La2YPd2AgIn3 in #38 was studied in ML-r2SCAN meta-GGA, where its plasma frequency equals 3.2 eV.